## monoclinic C₆H₆CoN₈O₄ (space group No. 15)
ML-r2SCAN+rVV10 results
mass density: 2.08 g/cc

## orthorhombic YRhTe₃O₉ (space group No. 19)
ML-r2SCAN shifted to the HSE06 gap results
refractive index along the c axis at 589 nm: 2.17

## TiBGeC (space group P63mc)
ML-r²SCAN results
TD: 706 K

## LaFCl2 (space group P63/mmc)
ML-r2SCAN+rVV10 and r2SCAN results
hole polaron coupling constant (Froehlich alpha): 5.4

## rhombohedral VCrGa₂O₆ (space group No. 146)
ML-r2SCAN+U results
Debye temperature θD from the average phonon frequency: 746 K

## Rb3P (space group P63/mmc)
ML-r2SCAN+rVV10 results
DOS effective mass md* of the conduction band: 0.168 mₑ

## orthorhombic Sn₄InSe₅ (space group No. 71)
ML-r²SCAN results
reflectance at the dip: 56.2 %

## BaRa2Ge2O7 (space group R32)
ML-r2SCAN shifted to the HSE06 gap + SOC results
optical birefringence at 589 nm: 0.032